* In2AsTe in P63/mmc: ML-r2SCAN meta-GGA αV/3 at 300 K 13.7 ppm/°C
* Ba5Sb4(001)/TaON(100), fit 2: ML-r2SCAN+rVV10 with HSE06 band edges Ev(Ba5Sb4) - Ev(TaON) 2.79 eV